# Machine-learning estimates for possibly hypothetical materials

ScRh6P4 [P-6m2, #187] by ML-r2SCAN meta-GGA → C12 175 GPa
Au8ZnIn2 [Immm, #71] by ML-r2SCAN meta-GGA → C12 113 GPa
VGaCo9Ni2Ir [P4/mmm, #123] by ML-r2SCAN meta-GGA → C12 115 GPa
Hf5Ti5Bi2S20 [Pmmm] by ML-r2SCAN+rVV10 → C12 23 GPa
ZrNbCr4 [F-43m] by ML-r2SCAN meta-GGA → C12 175 GPa
RhAl6P2 [P-62m, #189] by ML-r2SCAN meta-GGA → C12 90 GPa
C11H7N5 [Cc, #9] by ML-r2SCAN+rVV10 → C12 11 GPa
Sc6Si5Mo3Pd2Rh2 [Cc, #9] by ML-r2SCAN meta-GGA → C12 110 GPa
LaRh2Cd [Fm-3m, #225] by ML-r2SCAN meta-GGA → C12 97 GPa
CaLa2Si2 [P3m1, #156] by ML-r2SCAN meta-GGA → C12 32 GPa
Ho3Pt4Sn4 [Immm, #71] by ML-r2SCAN meta-GGA → C12 90 GPa
MnSnOS [P6_3mc, #186] by ML-r2SCAN and HSE06 → C12 54 GPa